{"compound": "Ra2YMoO6", "space_group": "P-1", "method": "ML-r²SCAN+U", "hole effective mass mp* [m_0]": 4.8}
{"compound": "MgAlO(BO3)", "space_group": "Ccc2", "method": "ML-r²SCAN", "hole effective mass mp* [m_0]": 9.0}
{"compound": "Cu(NH3)5F2·NH3", "space_group": "P2_1", "method": "ML-r²SCAN+rVV10", "hole effective mass mp* [m_0]": 18.3}
{"compound": "Sr3W2O9", "space_group": "C2", "method": "ML-r²SCAN", "hole effective mass mp* [m_0]": 4.1}
{"compound": "Na(H2SeO4)3(HSeO4)", "space_group": "P1", "method": "ML-r²SCAN+rVV10", "hole effective mass mp* [m_0]": 16.0}
{"compound": "BiCr2SbO8", "space_group": "P312", "method": "ML-r²SCAN+U", "hole effective mass mp* [m_0]": 2.78}
{"compound": "Ba4Sr3Hg9Pb4O24", "space_group": "R-3c", "method": "ML-r²SCAN", "hole effective mass mp* [m_0]": 3.4}
{"compound": "K2Ca(SO4)2", "space_group": "R-3m", "method": "ML-r²SCAN", "hole effective mass mp* [m_0]": 5.3}
{"compound": "CdAl2Se2Te2", "space_group": "R-3m", "method": "ML-r²SCAN+rVV10", "hole effective mass mp* [m_0]": 1.19}
{"compound": "Ca2MgO5", "space_group": "P2_1/c", "method": "ML-r²SCAN", "hole effective mass mp* [m_0]": 4.9}
{"compound": "LiAgYCl5", "space_group": "C2/c", "method": "ML-r²SCAN+rVV10", "hole effective mass mp* [m_0]": 4.6}
{"compound": "AcSiBiO5", "space_group": "P3121", "method": "ML-r²SCAN", "hole effective mass mp* [m_0]": 2.66}
{"compound": "Tl3MoF6", "space_group": "C2/m", "method": "ML-r²SCAN+U", "hole effective mass mp* [m_0]": 8.0}
{"compound": "C21H28N2O6", "space_group": "P1", "method": "ML-r²SCAN+rVV10", "hole effective mass mp* [m_0]": 13.0}
{"compound": "Na3Sc5O8S", "space_group": "P2_1/c", "method": "ML-r²SCAN", "hole effective mass mp* [m_0]": 1.90}
{"compound": "HfInCuPo3Te", "space_group": "P3", "method": "ML-r²SCAN", "hole effective mass mp* [m_0]": 0.35}
{"compound": "Rb2Ca3I4Br4", "space_group": "P2_1/c", "method": "ML-r²SCAN+rVV10", "hole effective mass mp* [m_0]": 4.4}
{"compound": "SrGa2TeS3", "space_group": "Fddd", "method": "ML-r²SCAN, averaged at 300 K, over all directions", "avg. mh* [m_0]": 0.80}
{"compound": "Ge2NbO6", "space_group": "Pc", "method": "ML-r²SCAN", "hole effective mass mp* [m_0]": 4.7}
{"compound": "Ag2La2TiTe6", "space_group": "P-31m", "method": "ML-r²SCAN", "hole effective mass mp* [m_0]": 0.37}
{"compound": "Cs3K6Li3Be4Zn2H24", "space_group": "P-1", "method": "ML-r²SCAN", "hole effective mass mp* [m_0]": 3.9}
{"compound": "Tl2Cr2SnS6", "space_group": "P-1", "method": "ML-r²SCAN", "hole effective mass mp* [m_0]": 1.06}
{"compound": "Mg2TiSbO6", "space_group": "P1", "method": "ML-r²SCAN+U", "hole effective mass mp* [m_0]": 10.5}
{"compound": "FrY(CS3)2", "space_group": "C2/c", "method": "ML-r²SCAN", "hole effective mass mp* [m_0]": 2.27}